Predictions of a model fitted to DFT for real and hypothetical materials:

With ML-r²SCAN, we obtain for a (0001)-oriented surface of Sr2CaB6O12 [R-3c, rhombohedral] (from the bulk band edges) an ionization energy of 6.1 eV.
Calculations on a (1 1 0)-oriented surface of BaGaAlSe4 [P4/nbm, tetragonal] (from the bulk band edges) with ML-HSE06 yield an ionization energy of 4.5 eV.
With ML-HSE06, we obtain for the (100) surface of C10H8ClAlN3O2 [P-1] (from the bulk band edges) an ionization energy of 6.2 eV.
With ML-HSE06, we obtain for the (11-3) surface of Sr2La2Cr3MoO12 [C2/m] (from the bulk band edges) an ionization energy of 5.3 eV.
With ML-HSE06, we obtain for a (1 1 0)-oriented surface of SiSe2 [Ibam, orthorhombic] (from the bulk band edges) an ionization energy of 6.2 eV.
Calculations on the (0001) surface of Sc9Tl3Cu4O20 [P-31c] (from the bulk band edges) with ML-r²SCAN yield an ionization energy of 5.2 eV.
Calculations on a (0 0 1)-oriented surface of Zn2SO5 [Cmcm, orthorhombic] (from the bulk band edges) with ML-HSE06 yield an ionization energy of 8.4 eV.
With ML-r²SCAN, we obtain for a (1 1 2)-oriented surface of InPS4 [I-4, tetragonal] (from the bulk band edges) an ionization energy of 6.7 eV.